At the ML-r2SCAN meta-GGA level, Rb₂CuVO₄ in Cmc2₁, No. 36 shows an ionic dielectric constant of 4.33.
At the ML-r2SCAN meta-GGA level, ZnSnAsP in I2₁2₁2₁, No. 24 shows an ionic dielectric constant of 2.22.
According to ML-r2SCAN meta-GGA, AgFeF4 in I4/mcm has an ionic dielectric constant of 5.7.
According to ML-r2SCAN+U+rVV10 and HSE06, LaSBr in Pmmn, No. 59 has an ionic dielectric constant of 5.4.
According to ML-r2SCAN meta-GGA, LiSr3TaO6 in R-3c has an ionic dielectric constant of 18.5.
According to ML-r2SCAN meta-GGA, Na₄Bi₂O₅ in Pnna, No. 52 has an ionic dielectric constant of 5.5.
According to ML-r2SCAN meta-GGA, CaGaSnBiO₆ in P2₁/c, No. 14 has an ionic dielectric constant of 22.4.
According to ML-r2SCAN+U and HSE06, NiFeInO4 in P4122 has an ionic dielectric constant of 7.0.
At the ML-r2SCAN meta-GGA level, Ba₁₀(PO₄)₆S in P3̄, No. 147 shows an ionic dielectric constant of 9.0.
At the ML-r2SCAN meta-GGA level, Ba3UO6 in P21/c shows an ionic dielectric constant of 14.8.
According to ML-r2SCAN and r2SCAN+rVV10, CsMgSbTe₃ in Cmc2₁, No. 36 has an ionic dielectric constant of 16.1.
According to ML-r2SCAN+U and HSE06, MgTiFeGeF12 in R-3 has an ionic dielectric constant of 3.52.
At the ML-r2SCAN meta-GGA level, Hg₉S₆I₄Br₂ in I2₁3, No. 199 shows an ionic dielectric constant of 9.8.
At the ML-r2SCAN meta-GGA level, Sr₂TiSn₂O₈ in C2/m, No. 12 shows an ionic dielectric constant of 10.9.
According to ML-r2SCAN and r2SCAN+rVV10, BaAu₂AsSe₃S in P1, No. 1 has an ionic dielectric constant of 5.8.
At the ML-r2SCAN and r2SCAN+rVV10 level, RbZrCrSn₃Se₁₀ in Pm, No. 6 shows an ionic dielectric constant of 6.2.
According to ML-r2SCAN and r2SCAN+rVV10, Mg₂HgTe₃ in C2, No. 5 has an ionic dielectric constant of 3.92.
At the ML-r2SCAN meta-GGA level, AlAsSe₄ in C2/c, No. 15 shows an ionic dielectric constant of 1.75.
According to ML-r2SCAN and r2SCAN+rVV10, B₂TeS₂ in I4₁md, No. 109 has an ionic dielectric constant of 0.91.
At the ML-r2SCAN meta-GGA level, BaZrWO₆ in P3̄1c, No. 163 shows an ionic dielectric constant of 16.6.
According to ML-r2SCAN+U and HSE06, BaNiF₄ in Cmc2₁, No. 36 has an ionic dielectric constant of 7.6.
According to ML-r2SCAN meta-GGA, BaSr₂Pd₃F₁₈ in P2, No. 3 has an ionic dielectric constant of 3.87.
At the ML-r2SCAN+U and HSE06 level, BaMgF₄ in Cmc2₁, No. 36 shows an ionic dielectric constant of 8.1.
At the ML-r2SCAN meta-GGA level, Mg₄Ta₂O₉ in P2₁/c, No. 14 shows an ionic dielectric constant of 11.6.